Estimated by a model fitted to DFT

| crystal | functional | work of interfacial separation [J m⁻²] |
|---|---|---|
| orthorhombic MoP2(010)/body-centered tetragonal In(001) | surrogate r2SCAN+rVV10 | 1.37 |
| orthorhombic SrSnO3(010)/monoclinic Al2O3(100) | surrogate r2SCAN+rVV10 | 2.21 |